Wherever a method is named below, the value is a machine-learned estimate of what it would give, not a calculation or measurement. Some random noise has been added.

For the Be_Si substitutional defect at the interface of GdSi on Si(110) (remark: an idealized interface), ML-estimated r2SCAN meta-GGA gives the segregation energy (dopant energy at the best interface site minus that inside the semiconductor) as -1.6 eV.
Within the ML-estimated r2SCAN meta-GGA approximation, the segregation energy (energy change on moving the dopant from inside the semiconductor to its most stable interface site) for an interstitial hafnium atom at the interface of WGe2 on Si(111) (remark: an idealized interface) takes the value about -2.0 eV.
[ML-estimated HSE06 hybrid DFT] The binding energy Eb (positive if bound) for neutral defects for As on Si's site next to interstitial Sc in diamond cubic Si (Fd-3m) is 0.49 eV.
Modelling the vacancy–Hf complex (V_N–Hf_i) in sinoite (disilicon dinitride oxide) with ML-estimated HSE06 hybrid DFT, one finds that the association energy (> 0 is attractive) for neutral pair from neutral constituents is 3.37 eV.
ML-estimated HSE06 hybrid DFT pair binding energy (neutral defects, energy cost of separating the pair) for Ba on Ge's site next to Zr on Ge's site in diamond-cubic Ge (Fd-3m): 2.3 eV.
Modelling the Pt–N complex (Pt_Ca–N_i) in fluorite calcium fluoride with ML-estimated HSE06 hybrid DFT, one finds that the pair binding energy for neutral pair from neutral constituents (isolated defects minus complex) is 7.0 eV.
Here the pairing energy (isolated defects minus complex) for neutral pair from neutral constituents for a Re–Ta defect pair (Re_Ga–Taᵢ) in zincblende GaAs is given by ML-estimated HSE06 hybrid DFT as 1.94 eV.
ML-estimated HSE06 hybrid DFT | an extra nitrogen atom on the monolayer immediately neighbouring the copper adatom in 1L WS2 | neutral binding energy (referenced to the two isolated neutral defects, positive if pairing is favoured) | 1.4 eV
As for substitutional Cd on the Ge site next to a Zr interstitial in tetragonal germanium dioxide, the pair binding energy for neutral pair from neutral constituents (positive = bound) with ML-estimated HSE06 hybrid DFT comes out at 5.8 eV.
The short answer is that the ML-estimated HSE06 hybrid DFT binding energy for neutral defects (> 0 is attractive) for an interstitial Na atom paired with Te replacing C (Na_i–Te_C) in 3C-carborundum (No. 216) is -0.37 eV.
The entry for the In (body-centred tetragonal)/Si(110) heterointerface hosting an extra lithium atom between lattice sites (remark: an idealized interface) records the ML-estimated r2SCAN meta-GGA interface segregation energy (lowest-energy interface site minus semiconductor bulk site) as about -0.72 eV.
According to ML-estimated HSE06 hybrid DFT, the attachment energy (one extra neutral interstitial joining a neutral cluster, positive if bound) for Ge containing cobalt at an interstitial site attached to a cluster of two P substituted next to a vacancy equals 3.7 eV.
The ML-estimated r2SCAN meta-GGA functional places the segregation energy (best interface site versus semiconductor bulk, negative values favour pile-up) for the B_Si substitutional defect at the boundary between SiGe(110) and a film of Ni2Si (remark: an idealized interface) at -0.69 eV.
For Nb on Ge's site next to Sb on Si's site in zinc-blende SiGe (F-43m, an ordered alloy), the binding energy (positive if they attract) (between neutral defects) expected from ML-estimated HSE06 hybrid DFT is 1.3 eV.
For a Se atom occupying an O lattice site neighboring Mn at an interstitial site in rhombohedral AlLaO₃ (R3̄c), we find the ML-estimated HSE06 hybrid DFT pairing energy (neutral pair from neutral constituents, isolated defects minus complex) to be 0.4 eV.
For the binding energy (positive if they attract) (between neutral defects) of Ca on Ge's site next to interstitial Pd in diamond-cubic Ge (Fd-3m), ML-estimated HSE06 hybrid DFT yields about 1.7 eV.
Applied to a complex of a Sr dopant on a Ge site and an Al interstitial defect (Sr_Ge–Alᵢ) in rutile GeO₂, ML-estimated HSE06 hybrid DFT gives the binding energy of the complex (neutral pair from neutral constituents, > 0 is attractive) as 5.58 eV.
Result for a Bi-for-Ge substitution paired with a Bi-for-Ge substitution in zinc-blende Si0.5Ge0.5 (ordered alloy), ML-estimated HSE06 hybrid DFT level, association energy for neutral defects (positive means attraction): about 0.7 eV.
